ML-r²SCAN+rVV10 with HSE06 band edges gives hexagonal NbSe2(0001) on cubic SrSe(100) (remark: this method failed a lab check) an electron Schottky barrier of 2.71 eV.
ML-r²SCAN+rVV10 with HSE06 band edges predicts that tetragonal TiSb2(110) on tetragonal CaMoO4(101) (remark: this method failed a lab check) has an electron Schottky barrier of 0.65 eV.